Machine-learning estimates, not calculations

hexagonal Hf5Ge3 (10-10)/cubic SrTe (100) interface / ML-r2SCAN+rVV10 (remark: this method failed a lab check: work of separation) / interfacial work of separation 1.31 J/m^2
body-centered tetragonal In (101)/orthorhombic SiS2 (010) interface / ML-r2SCAN+rVV10 (remark: this method failed a lab check: work of separation) / interfacial work of separation 0.21 J/m^2
Fm-3m Ni(110) on Pnma Ni2Si(100) / ML-r2SCAN+rVV10 / interfacial work of separation 4.67 J/m^2
tetragonal BaNb7O9 (001)/tetragonal PdHg (101) interface / ML-r2SCAN+rVV10 / interfacial work of separation 1.06 J/m^2
Cr(110) on BaO(110) (rock salt structure) / ML-r2SCAN+rVV10 (remark: this method failed a lab check: a work of adhesion's change between two substrates) / interfacial work of separation 1.56 J/m^2
Cu (111)/scheelite-type CaMoO4 (001) stack / ML-r2SCAN+rVV10 (remark: this method failed a lab check: a work of adhesion's change between two substrates) / interfacial work of separation 0.6 J/m^2
Tl (0001)/thortveitite-type Y2Si2O7 (111) stack / ML-r2SCAN+rVV10 (remark: this method failed a lab check: a work of adhesion's change between two substrates) / interfacial work of separation 0.49 J/m^2
I41/amd Mg2NF(100) on Pnma BaBr2(001) / ML-r2SCAN+rVV10 / interfacial work of separation 0.52 J/m^2